Estimates from a network trained on simulations for materials that may not exist

Calculations on amorphous tantalum magnesium silicon oxide (Mg/(Ta+Mg+Si) = 0.19, Si/(Ta+Mg+Si) = 0.08) with ML-r2SCAN (remark: a learned potential made the glass) yield a formation energy of -2.92 eV/atom.
Calculations on amorphous Al52Si48 oxynitride with 12% N with ML-r2SCAN (remark: a learned potential made the glass) yield a formation energy of -2.75 eV/atom.
Calculations on amorphous P59Sb33Sc8 oxide with ML-r2SCAN (remark: a learned potential made the glass) yield a formation energy of -2.32 eV/atom.
With ML-r2SCAN+D3, we obtain for amorphous Te-Si-Sb (24 at.% Si and 16 at.% Sb, balance Te) (remark: a learned potential made the glass) a formation energy of 0.01 eV/atom.
Calculations on amorphous SrSiAlON (25 at.% Sr, 13.4 at.% Si, 7.9 at.% Al, 33.8 at.% O and 19.9 at.% N) with ML-r2SCAN (remark: a learned potential made the glass) yield a formation energy of -2.35 eV/atom.
Calculations on amorphous GeYON (27.1 at.% Ge, 10 at.% Y, 50.3 at.% O and 12.6 at.% N) with ML-r2SCAN (remark: a learned potential made the glass) yield a formation energy of -2.17 eV/atom.
Calculations on amorphous SiAlTaON (17.9 at.% Si, 11.1 at.% Al, 6.8 at.% Ta, 54 at.% O and 10.3 at.% N) with ML-r2SCAN (remark: a learned potential made the glass) yield a formation energy of -2.61 eV/atom.
With ML-r2SCAN+D3, we obtain for amorphous As53Si8Sb6Ga24Te9 (remark: a learned potential made the glass) a formation energy of -0.19 eV/atom.